Machine-learning estimates, not calculations

Fd-3m YNi2(110) on P6/mmm TiB2(10-11)
functional: surrogate r²SCAN+rVV10
W_sep: 3.84 J/m^2

CoSi₂ (111)/ε-GaSe (0001)
functional: surrogate r²SCAN+rVV10
remark: this method failed a lab check: work of separation
W_sep: 0.41 J/m^2

tetragonal GeO₂ (100)/SrO (100)
functional: surrogate r²SCAN+rVV10
W_sep: 0.66 J/m^2

MgAg (111)/CrSb (0001)
functional: surrogate r²SCAN+rVV10
W_sep: 1.91 J/m^2

SrAg₅ (101̄0)/MnPt (101)
functional: surrogate r²SCAN+rVV10
W_sep: 2.31 J/m^2

Fm-3m Fe3Al(110) on P63/mmc Li3P(10-10)
functional: surrogate r²SCAN+rVV10
remark: this method failed a lab check: work of separation
W_sep: 1.18 J/m^2

ScPt (110)/GdNbO₄ (110)
functional: surrogate r²SCAN+rVV10
remark: this method failed a lab check: work of separation
W_sep: 1.9 J/m^2

ScPdSb (110)/AgAlTe₂ (110)
functional: surrogate r²SCAN+rVV10
W_sep: 1.51 J/m^2

δ-NbN (100)/tetragonal YSi₂ (001)
functional: surrogate r²SCAN+rVV10
W_sep: 1.54 J/m^2

MoSi₂ (001)/LaMg₃ (111)
functional: surrogate r²SCAN+rVV10
W_sep: 2.91 J/m^2

IrP₃ (100)/trigonal Si₃N₄ (101̄0)
functional: surrogate r²SCAN+rVV10
W_sep: 2.52 J/m^2

Pd₂Ge (101̄0)/Ti₅Si₄ (001)
functional: surrogate r²SCAN+rVV10
W_sep: 3.9 J/m^2

CoSb₃ (110)/CdTe (110)
functional: surrogate r²SCAN+rVV10
W_sep: 0.85 J/m^2

NbP (001)/PtO₂ (010)
functional: surrogate r²SCAN+rVV10
remark: this method failed a lab check: work of separation
W_sep: 5.19 J/m^2

RuAl (110)/ε-TaN-type TaN (101̄1) interface
functional: surrogate r²SCAN+rVV10
remark: this method has passed no lab check, and failed one on pairs that react
W_sep: 3.61 J/m^2

K₂O (110)/BaBiO₃ (010)
functional: surrogate r²SCAN+rVV10
W_sep: 0.69 J/m^2